formula & symmetry & case & theory & remark & result \\
\hline
monoclinic CaRhZn & C2/m & (20-1) slab & ML-r2SCAN+rVV10 & - & WF 2.8 eV \\
Hg0.375Zn0.5Cd0.125Te/Cd0.8125Mg0.1875Se0.125Te0.875 on Hg0.125Cd0.875Te(001) & - & - & ML-HSE06 + spin-orbit coupling & this method failed a lab check & conduction band offset E$_c$(Cd$_{0.8125}$Mg$_{0.1875}$Se$_{0.125}$Te$_{0.875}$) − E$_c$(Hg$_{0.375}$Zn$_{0.5}$Cd$_{0.125}$Te) 0.3 eV \\